Learned estimates of DFT results.

Calculations on Co9O2F16 (R3m, no. 160) with ML-r2SCAN+U yield an effective mass of electrons of 25.4 m_e.

With ML-r2SCAN+rVV10 with HSE06 band edges, we obtain for Pb on Bi's site in Bi2O2(SeO3) (Aem2) (in the growth that favours it most) (remark: further charges may be stable) a ΔH_f (E_F = E_VBM + E_g/2) of 0.04 eV.

Calculations on the (10-17) surface plane of Sc5Ti3N8 (R-3m, no. 166) with ML-r²SCAN yield an adsorption energy E_ads of F at the r2SCAN level of -1.93 eV.

With ML-r2SCAN+rVV10, we obtain for the (10-3) surface of In5S4 (P21/c) a workfunction of 4.49 eV.

With ML-r2SCAN+rVV10 with HSE06 band edges, we obtain for Li on the Mg site in ordered Mg0.5Cd0.5Se (P-4m2, no. 115) (in the growth that favours it most) (remark: further charges may be stable) a ΔH_f (E_F = E_VBM + E_g/2) of 0.35 eV.

With ML-r2SCAN+rVV10, we obtain for Cr(110) on ZrSi(210) (FeB structure) (remark: this method failed a lab check) a work of separation W_sep of 3.46 J/m².

With ML-r²SCAN, we obtain for the (110) surface plane of PdSiO4 (I41/amd, no. 141) (from the bulk band edges) an ionization energy of 8.17 eV.

With ML-r²SCAN, we obtain for TiTe/Si(111) a specific interface energy γ_i of 0.53 J/m².

Calculations on KAs2 (Pca21, no. 29) with ML-r²SCAN yield a r2SCAN-BTE orientationally averaged lattice thermal conductivity at 300 K in the isotopically pure limit of 0.51 W/(m K).

Calculations on a Si2CN4(100)/WS2(0001) heterostructure with ML-r2SCAN+rVV10 with HSE06 band edges yield a valence band discontinuity ΔE_v (positive if higher in Si2CN4) of -1.85 eV.

Calculations on CsMo6La7 (R-3, no. 148) with ML-r2SCAN+rVV10 yield a G of 12.1 GPa.

Calculations on ScIn3P4 (P63mc, no. 186) with ML-r2SCAN+rVV10 yield a r2SCAN-BTE orientationally averaged lattice thermal conductivity at 300 K in the isotopically pure limit of 17.2 W/(m K).

Calculations on V2O5 (P21/c, no. 14) with ML-r2SCAN+rVV10 yield an effective mass of electrons of 1.68 m_e.

With ML-r2SCAN+U, we obtain for Y2BiMnO6 (P-1) an effective hole mass of 3.3 m_e.

Calculations on Li on the Sr site in SrMn2Sb2 (P-3m1, no. 164) (in the growth that favours it most) with ML-r2SCAN+rVV10 with HSE06 band edges (remark: further charges may be stable) yield a ΔH_f (E_F = E_VBM + E_g/2) of 0.28 eV.

Calculations on CeNi2Sb2 (Cmmm, no. 65) with ML-r²SCAN yield a ΔE_f of -0.63 eV per atom.